These calculated values have been blurred a little, so none is exact.

Using approximate r2SCAN+rVV10, we find that the work of separation for hexagonal CdS (11-20) with a trigonal HfSe2 (0001) overlayer is about 0.65 J/m².
The work of separation that approximate r2SCAN+rVV10 assigns to the Ir (111)–TiO2 (101) (rutile structure) interface (remark: this method failed a lab check: a work of adhesion's change between two substrates) is 1.25 J/m².
Next is Cmcm Pd3Te2(110) on Pmmn CuTe(001), where approximate r2SCAN+rVV10 puts the work of separation at about 0.7 J/m².
For the work of separation of rhombohedral Al2O3 (0001) with a hexagonal Ti2AlC (0001) overlayer (remark: this method failed a lab check: work of separation), approximate r2SCAN+rVV10 yields 2.00 J/m².
For Fd-3m LaRh2(110) on Pnma CaTiO3(100) (remark: this method failed a lab check: work of separation), the work of separation at the approximate r2SCAN+rVV10 level of theory is about 1.42 J/m².
Note that the approximate r2SCAN+rVV10 work of separation for TiN(001) on SiO2(0001) (quartz structure) (remark: this method failed a lab check: a work of adhesion's change between two substrates) is 0.2 J/m².
With exchange and correlation described by approximate r2SCAN+rVV10, the work of separation for the Pt (111)–Nb2C (01−11) (anti-CdI2 structure) interface (remark: this method failed its lab check) is 4.77 J/m².
Approximate r2SCAN+rVV10 puts the work of separation for the Au (111)–Mo2N (001) (anti-anatase structure) interface at 2.51 J/m².
With exchange and correlation described by approximate r2SCAN+rVV10, the work of separation for TiO2 (110) (P4_2/mnm) with a hexagonal CdS (10-10) overlayer is 1.03 J/m².
Turning to orthorhombic YGe3 (001) with a tetragonal Hf2Si (211) overlayer, the approximate r2SCAN+rVV10 work of separation amounts to 2.39 J/m².
For tetragonal InGaP2 (100) [zincblende (110)] with a cubic CrN (100) overlayer, we find the approximate r2SCAN+rVV10 work of separation to be 0.82 J/m².
Our approximate r2SCAN+rVV10 estimate of the work of separation for orthorhombic CaCl2 (100) with a hexagonal MoS2 (0001) overlayer is about 0.39 J/m².
The table lists the approximate r2SCAN+rVV10 work of separation for the Mo (110)–Pd2Si (10−11) (Fe2P structure) interface as about 3.3 J/m².
We report the approximate r2SCAN+rVV10 work of separation for hexagonal AuSn (10-10) with an orthorhombic FeAl3Si2 (001) overlayer as 2.14 J/m².
The approximate r2SCAN+rVV10 data give the work of separation for orthorhombic Au2O3 (110) with a Pu2C3-type Y2C3 (110) overlayer (remark: this method failed a lab check: work of separation) as 6.5 J/m².
Approximate r2SCAN+rVV10 work of separation for tetragonal SnO2 (101) with a monoclinic Nb2O5 (100) overlayer: 3.01 J/m².
Applied to ferroelectric orthorhombic HfO2 (100) with a hexagonal HfB2 (11-20) overlayer (remark: this method failed a lab check: work of separation), approximate r2SCAN+rVV10 gives the work of separation as about 2.2 J/m².
